# A fitted model's guesses for known or invented materials

[ML-r2SCAN+rVV10] H19C18S2ClO7 (Cmc21): effective hole mass along the crystallographic c axis = 8 m₀